Compound & Symmetry & Theory & Remark & Estimated band gap [eV] \\
\hline
Zn₂Ta₂O₇ & Fd3̄m & ML-hybrid DFT (HSE06) & - & 3.99 \\
IrB₂ & Pmmn & ML-hybrid DFT (HSE06) & - & 0.00 \\
SrZnP₄ & C2 & ML-HSEsol & - & 1.21 \\
TlW₂BiSe₆ & Pc & ML-HSE06+D3 & - & 1.23 \\
Bi₅PS₂O₁₆ & P2₁3 & ML-evGW0 & - & 5.83 \\
CrSiBi₆Pb₂ & Cmmm & ML-hybrid DFT (HSE06) & - & 0.00 \\
LaYS₂F₂ & P2₁/c & ML-hybrid DFT (HSE06) & - & 2.93 \\
K₈Bi₃Mo₅O₂₄ & C2/m & ML-G0W0 with spin-orbit coupling & - & 2.41 \\
CaLuV₂O₆ & P2₁ & ML-hybrid DFT (HSE06) & - & 1.84 \\
Na₂SrSnSi₄O₁₂ & P2/c & ML-hybrid DFT (HSE06) & - & 6.00 \\
Co₂BPSe₆ & P4₂nm & ML-hybrid DFT (HSE06) & - & 1.31 \\
Ba₇SrBi₂O₁₆ & R3̄ & ML-hybrid DFT (HSE06) & - & 2.82 \\
MgAg₂BF₈ & P1̄ & ML-hybrid DFT (HSE06) & - & 0.35 \\
Ag₂CuPTe₄ & I4̄ & ML-HSE06 with spin-orbit coupling & - & 0.35 \\
Rb₂GaZnF₆ & R3̄m & ML-hybrid DFT (HSE06) & - & 2.45 \\
YPrSe₃ & R3m & ML-hybrid DFT (HSE06) & 4f levels left out & 2.06 \\